Estimates for ideal, clean interfaces

Crystal & Theory & Remark & Work of separation [J/m2] \\
\hline
RuAl(110) coating on Si-terminated Ti3SiC2(0001) & estimated r2SCAN+rVV10 & this method has passed no lab check, and failed one on pairs that react & 4.5 \\
Ag(111) coating on YAlO3(001) & estimated r2SCAN+rVV10 & this method failed a lab check: a work of adhesion's change between two substrates & 0.8 \\
P63mc BeO(0001)A on P63/mmc BaNiO3(10-10) & estimated r2SCAN+rVV10 & - & 1.1 \\
film of cubic LaSb(100) on bcc Li(110) & estimated r2SCAN+rVV10 & - & 1.1 \\
film of bcc Mo(111) on orthorhombic MgB4(100) & estimated r2SCAN+rVV10 & this method failed a lab check: work of separation & 3.4 \\
P4/mmm TiAlN2(001) [rock salt (100)] on Pm-3n Mo3Ge(100) & estimated r2SCAN+rVV10 & - & 2.9 \\
film of tetragonal BaNb4O6(100) on tetragonal Co2B(101) & estimated r2SCAN+rVV10 & - & 3.7 \\
Im-3m Na(110) on Pa-3 PdAs2(110) & estimated r2SCAN+rVV10 & - & 1.4 \\